an ML model of a learned potential gives amorphous Ge45Si14Se32S9 a density of 4.05 g/cm^3.
an ML model of a learned potential gives amorphous As22Y4Te74 a density of 5.59 g/cm^3.
an ML model of a learned potential predicts that a-Si–Al–Y–O–N (21.2 at.% Si, 11.6 at.% Al, 7.2 at.% Y, 38.4 at.% O and 21.6 at.% N) has a density of 3.30 g/cm^3.
an ML model of a learned potential gives amorphous Se63La37 oxynitride with 25% N a density of 4.81 g/cm^3.
an ML model of a learned potential gives amorphous Si71Sc25Sr4 oxide a density of 2.60 g/cm^3.
an ML model of a learned potential gives melt-quenched amorphous Sc2O3–SiO2–MgO–TiO2 (37 mol% Sc2O3, 30.1 mol% SiO2, 24.7 mol% MgO, 8.2 mol% TiO2) a density of 3.37 g/cm^3.
an ML model of a learned potential gives a-Si28.2Sc6.2O65.6 a density of 2.37 g/cm^3.
an ML model of a learned potential gives a-GeSiSbSe (atomic ratio Ge:Si:Sb:Se = 19:19:13:49) a density of 4.07 g/cm^3.
an ML model of a learned potential gives amorphous Sr51Si31Ta18 oxynitride with 14% N a density of 4.69 g/cm^3.
an ML model of a learned potential predicts that a-Ge–La–O–N (33.6 at.% Ge, 3.3 at.% La, 44.8 at.% O and 18.3 at.% N) has a density of 4.15 g/cm^3.
an ML model of a learned potential gives a-Si–Ta–Sc–O–N (21.3 at.% Si, 9.5 at.% Ta, 2 at.% Sc, 63.2 at.% O and 4 at.% N) a density of 3.77 g/cm^3.
an ML model of a learned potential gives a-Si–Al–O–N (23.6 at.% Si, 14.5 at.% Al, 47.6 at.% O and 14.2 at.% N) a density of 2.64 g/cm^3.